Estimated by a model fitted to DFT

formula; functional; remark; result
B-terminated HfB2 (0001)–Ir (001) interface; ML-r²SCAN+rVV10; this method has passed no lab check, and failed one on pairs that react; ideal work of separation (W_sep) 5.4 J/m^2
rock-salt TbTe (100)/tetragonal MnF2 (110) junction; ML-r²SCAN+rVV10; this method failed a lab check: work of separation; separation work 1.3 J/m^2
Pbcn AlTaO4(001) on P63/mmc BaAgP(10-12); ML-r²SCAN+rVV10; -; separation work 1.2 J/m^2
orthorhombic CuTe (001)/fcc Ni (111) junction; ML-r²SCAN+rVV10; -; separation work 1.5 J/m^2
cubic Pd13Te3 (100)/cubic YSe (100) junction; ML-r²SCAN+rVV10; -; separation work 2.4 J/m^2
P4/mmm NbRu(101) on P21/c Ca3WO6(001); ML-r²SCAN+rVV10; this method failed a lab check: work of separation; separation work 2.1 J/m^2
R3m NiS(11-20) on Fm-3m SnTe(100); ML-r²SCAN+rVV10; this method failed a lab check: work of separation; separation work 0.6 J/m^2
tetragonal MoO2 (100)/cubic ZrB12 (110) junction; ML-r²SCAN+rVV10; -; separation work 2.5 J/m^2
C15 MgCu2 (111)/rhombohedral HgIn (11-20) junction; ML-r²SCAN+rVV10; -; separation work 2 J/m^2
orthorhombic Ir2Si (001)/cubic Nb3Sn (100) junction; ML-r²SCAN+rVV10; -; separation work 4.4 J/m^2
rhombohedral B13C2 (01-12)/fcc Au (110) junction; ML-r²SCAN+rVV10; -; separation work 2.6 J/m^2
orthorhombic BaPd (111)/tetragonal BaTiO3 (100) junction; ML-r²SCAN+rVV10; this method failed a lab check: work of separation; separation work 1.6 J/m^2
monoclinic Co2Al9 (001)/cubic SrS (100) junction; ML-r²SCAN+rVV10; this method failed a lab check: work of separation; separation work 1 J/m^2
AuCu3-type TmIn3 (111)/orthorhombic Cu3Sn (100) junction; ML-r²SCAN+rVV10; -; separation work 1.9 J/m^2
CrB-type TaB (001)/rock-salt TbAs (100) junction; ML-r²SCAN+rVV10; -; separation work 2.1 J/m^2
tetragonal BaNb7O9 (001)/trigonal Ag2F (10-10) junction; ML-r²SCAN+rVV10; -; separation work 1.7 J/m^2
tetragonal Y2BiO2 (001)/cubic ZrIr3 (110) junction; ML-r²SCAN+rVV10; -; separation work 3.5 J/m^2
bcc K (110)/cubic YB12 (110) junction; ML-r²SCAN+rVV10; -; separation work 1.4 J/m^2
rhombohedral Y2C (0001)/rhombohedral RbErS2 (10-14) junction; ML-r²SCAN+rVV10; this method failed a lab check: work of separation; separation work 1.2 J/m^2
tetragonal MoO2 (100)/orthorhombic NiGe (101) junction; ML-r²SCAN+rVV10; -; separation work 1.1 J/m^2
P63/mmc Cd(0001) on Pm-3m NbRh3(100); ML-r²SCAN+rVV10; -; separation work 3 J/m^2
Fd-3m Si(111) on Fm-3m RbBr(100); ML-r²SCAN+rVV10; -; separation work 0.4 J/m^2
YB6 (111)–Co (0001) interface; ML-r²SCAN+rVV10; this method has passed no lab check, and failed one on pairs that react; ideal work of separation (W_sep) 3 J/m^2
tetragonal WSi2 (110)/rhombohedral ZnTiO3 (0001) junction; ML-r²SCAN+rVV10; this method failed a lab check: work of separation; separation work 1.2 J/m^2